Note: every value here is a machine-learned estimate of the named method's result; none was calculated or measured. Some random noise has been added.

Estimated binding energy (positive if they attract) (between neutral defects) for the Zr_i-Te_Ge associate in diamond-cubic Ge (Fd-3m) (ML-HSE06 hybrid DFT): 0.8 eV.
The ML-HSE06 hybrid DFT number for the binding energy (positive if they attract) (between neutral defects) of sodium in an interstitial position next to cobalt in an interstitial position in zinc-blende GeSi (F-43m, no. 216, chemically ordered alloy) is 1.14 eV.
For gallium substituting for Mo and an extra silver atom on the monolayer side by side in 1L MoSe2, the neutral binding energy (referenced to the two isolated neutral defects, positive if pairing is favoured) expected from ML-HSE06 hybrid DFT is about 1.2 eV.
For one boron atom in an interstitial position at the Si(111) face beneath a layer of Y5Ge3 (remark: an idealized interface), the bulk-to-interface segregation energy expected from ML-r2SCAN meta-GGA is about -3.18 eV.
Density functional theory with ML-r2SCAN meta-GGA puts the impurity-modified work of separation for an overlayer of Pt(001) on InTaO4(010) with chlorine at 13.1 atoms per nm² at the buried interface (remark: not checked against measurements) at 0.07 J/m2.
This section concerns the nearest-neighbour pair of substitutional zirconium on the W site and the gold adatom in 1L WS2, whose neutral-state binding energy in ML-HSE06 hybrid DFT is 1.29 eV.
Density functional theory with ML-r2SCAN meta-GGA puts the relaxed adhesion energy (work per area to split the interface, minimized over which surface keeps the impurity) for the Ag(001)-on-Sc2O3(110) interface carrying 2.2e14 atoms/cm² of nitrogen (remark: not checked against measurements) at 0.52 J/m2.
For the Rh(001)/La2SiO5(-101) interface after the addition of 2/3 ML of carbon (remark: this method failed a lab check: a work of adhesion's change between two substrates), ML-r2SCAN+rVV10 gives the relaxed work of separation as 0.95 J/m2.
Note that the ML-HSE06 hybrid DFT total cluster binding energy for the vacancy-centred BBeV cluster in diamond-cubic Ge (Fd-3m) (remark: all defects neutral) is 0.72 eV.
The predicted trap binding energy (last interstitial only, all species neutral, positive if trapped) for a vacancy decorated with four Zn on adjacent substitutional sites in elemental silicon-I after capturing a single oxygen interstitial, using ML-HSE06 hybrid DFT, is 1.2 eV.
In ML-HSE06 hybrid DFT, the pair binding energy (neutral defects, energy cost of separating the pair) associated with an O–vacancy defect pair (O_i–Va_Si) in Si2N2O (Cmc21, no. 36) is 4.6 eV.
We consider the Ta_i defect added to the Ga3V cluster in diamond cubic Si (Fd-3m) (remark: all defects neutral), for which the ML-HSE06 hybrid DFT incremental interstitial binding energy is about 2.2 eV.
The ML-HSE06 hybrid DFT binding energy (positive if they attract) (between neutral defects) for the Sc–Ba complex (Sc<sub>Ge</sub>–Ba<sub>Ge</sub>) in zinc-blende Si<sub>0.5</sub>Ge<sub>0.5</sub> (an ordered alloy) is 1.99 eV.
Checked the ML-r2SCAN+rVV10 relaxed separation energy per unit area for the Pb(111)/RuB2(110) stack with hydrogen at 8.2 atoms per nm² between the layers (remark: this method has passed no lab check, and failed one on pairs that react) and got 0.8 J/m2.
Evaluating the work of separation after relaxation for YF3(010) covered first with nitrogen at a coverage of 0.42 ML and then with Sn(100) (remark: not checked against measurements) with ML-r2SCAN meta-GGA gives 0.34 J/m2.
Within ML-r2SCAN+rVV10, the interfacial work of separation for La2O3(0001) coated with Mo(110), with 14.0 chromium atoms per square nanometre at the boundary (remark: this method failed a lab check: a work of adhesion's change between two substrates) comes to 2.2 J/m2.
If you need the separation energy per unit area (after relaxation, impurity kept on the side that minimizes the energy) for Sr(111) on Al-terminated V2AlC(0001) with an amount of oxygen equivalent to 1.29 ML trapped beneath the film (remark: this method has passed no lab check, and failed one on pairs that react), ML-r2SCAN+rVV10 gives 0.8 J/m2.
